AgGaTeS (Cc), Te antisite on the S site, at the defect's most favorable μ limit by ML-r2SCAN+rVV10 with HSE06 band edges (remark: further charges may be stable) → formation energy at the VBM for charge state 0 0.04 eV
C12H16O2 (P-1), N-on-O substitution, at the defect's most favorable μ limit by ML-r2SCAN with HSE06 band edges (remark: further charges may be stable) → formation energy at the VBM for charge state 0 2.06 eV
Ra2PbThO6 (I4/m), Pb antisite on the Th site, at the defect's most favorable μ limit by ML-r2SCAN with HSE06 band edges (remark: further charges may be stable) → formation energy at the VBM for charge state 0 0.20 eV
Ta2Ni3S8 (Pbam), P on S's site, in the growth that favours it most by ML-r2SCAN with HSE06 band edges (remark: further charges may be stable) → formation energy at the VBM for charge state 0 1.56 eV
RaCaAg2As2 (P-62m), interstitial Ag, in the growth that favours it most by ML-r2SCAN with HSE06 band edges (remark: further charges may be stable) → formation energy at the VBM for charge state 0 2.20 eV
B1 CdO, In-on-Cd substitution, at the defect's most favorable μ limit by ML-r2SCAN with HSE06 band edges (remark: further charges may be stable) → formation energy at the VBM for charge state 0 -0.09 eV
ZnSi2O5 (P-1), interstitial Si, at the defect's most favorable μ limit by ML-r2SCAN with HSE06 band edges (remark: further charges may be stable) → formation energy at the VBM for charge state 0 6.90 eV
AgC6F5 (Cmcm), H at an interstitial site, at the defect's most favorable μ limit by ML-r2SCAN+rVV10 with HSE06 band edges (remark: further charges may be stable) → formation energy at the VBM for charge state 0 1.58 eV
Cd3(PO4)2 (P1), interstitial O, in the growth that favours it most by ML-r2SCAN with HSE06 band edges (remark: further charges may be stable) → formation energy at the VBM for charge state 0 2.87 eV
BaAs2 (Pc), Si-on-As substitution, at the defect's most favorable μ limit by ML-r2SCAN+rVV10 with HSE06 band edges (remark: further charges may be stable) → formation energy at the VBM for charge state 0 1.56 eV
LaTaO4 (I41/a), interstitial La, in the growth that favours it most by ML-r2SCAN with HSE06 band edges (remark: further charges may be stable) → formation energy at the VBM for charge state 0 6.73 eV
MgZnSe2 (Cm), H at an interstitial site, at the defect's most favorable μ limit by ML-r2SCAN+rVV10 with HSE06 band edges (remark: further charges may be stable) → formation energy at the VBM for charge state 0 2.70 eV
Zn2Sn2AsP3 (C2), C-on-P substitution, at the defect's most favorable μ limit by ML-r2SCAN with HSE06 band edges (remark: further charges may be stable) → formation energy at the VBM for charge state 0 2.89 eV
TiSi2O6 (I-4m2), Si antisite on the Ti site, at the defect's most favorable μ limit by ML-r2SCAN with HSE06 band edges (remark: further charges may be stable) → formation energy at the VBM for charge state 0 0.63 eV
CuCrO2 (R-3m), Mg on Cr's site, in the growth that favours it most by ML-r2SCAN with HSE06 band edges (remark: further charges may be stable) → formation energy at the VBM for charge state 0 1.19 eV
Ba3Sn2P4 (P21/c), As-on-P substitution, at the defect's most favorable μ limit by ML-r2SCAN+rVV10 with HSE06 band edges (remark: further charges may be stable) → formation energy at the VBM for charge state 0 -0.02 eV
SrCuNF (P4/nmm), N antisite on the F site, at the defect's most favorable μ limit by ML-r2SCAN with HSE06 band edges (remark: further charges may be stable) → formation energy at the VBM for charge state 0 3.08 eV
HgMg3Se4 (Pmn21), Hg on Mg's site, in the growth that favours it most by ML-r2SCAN+rVV10 with HSE06 band edges (remark: further charges may be stable) → formation energy at the VBM for charge state 0 0.05 eV
SnGeS3 (P21/c), H at an interstitial site, at the defect's most favorable μ limit by ML-r2SCAN+rVV10 with HSE06 band edges (remark: further charges may be stable) → formation energy at the VBM for charge state 0 1.77 eV
SrCa2P2 (P-3m1), Mn-on-Ca substitution, at the defect's most favorable μ limit by ML-r2SCAN+rVV10 with HSE06 band edges (remark: further charges may be stable) → formation energy at the VBM for charge state 0 0.52 eV
ZnScInSe4 (C2/c), F-on-Se substitution, at the defect's most favorable μ limit by ML-r2SCAN with HSE06 band edges (remark: further charges may be stable) → formation energy at the VBM for charge state 0 1.26 eV
MgZr2O5 (P-1), interstitial O, in the growth that favours it most by ML-r2SCAN with HSE06 band edges (remark: further charges may be stable) → formation energy at the VBM for charge state 0 2.24 eV
MgSe (Fm-3m), Cr-on-Mg substitution, at the defect's most favorable μ limit by ML-r2SCAN with HSE06 band edges (remark: further charges may be stable) → formation energy at the VBM for charge state 0 0.38 eV
CeHf3O8 (P-1), Fe-on-Ce substitution, at the defect's most favorable μ limit by ML-r2SCAN with HSE06 band edges (remark: further charges may be stable) → formation energy at the VBM for charge state 0 2.29 eV
SnPO3F (P21/c), vanadium-on-Sn substitution, at the defect's most favorable μ limit by ML-r2SCAN+rVV10 with HSE06 band edges (remark: further charges may be stable) → formation energy at the VBM for charge state 0 1.77 eV
MgAu2F8 (P21/c), Au antisite on the Mg site, at the defect's most favorable μ limit by ML-r2SCAN with HSE06 band edges (remark: further charges may be stable) → formation energy at the VBM for charge state 0 0.31 eV
SiO2 (I-42d), C on O's site, in the growth that favours it most by ML-r2SCAN with HSE06 band edges (remark: further charges may be stable) → formation energy at the VBM for charge state 0 3.82 eV
Na4SrMgCu2Si3Te10 (P-1), Te on Si's site, in the growth that favours it most by ML-r2SCAN+rVV10 with HSE06 band edges (remark: further charges may be stable) → formation energy at the VBM for charge state 0 1.50 eV
CdS (Fm-3m), Br-on-S substitution, at the defect's most favorable μ limit by ML-r2SCAN with HSE06 band edges (remark: further charges may be stable) → formation energy at the VBM for charge state 0 -0.03 eV
CaIr2P2 (P3221), C-on-P substitution, at the defect's most favorable μ limit by ML-r2SCAN with HSE06 band edges (remark: further charges may be stable) → formation energy at the VBM for charge state 0 1.99 eV
MgZnGe2P4 (I-4), Mg antisite on the Zn site, at the defect's most favorable μ limit by ML-r2SCAN with HSE06 band edges (remark: further charges may be stable) → formation energy at the VBM for charge state 0 0.07 eV
AgTaS3 (Cmcm), interstitial Ag, at the defect's most favorable μ limit by ML-r2SCAN with HSE06 band edges (remark: further charges may be stable) → formation energy at the VBM for charge state 0 1.10 eV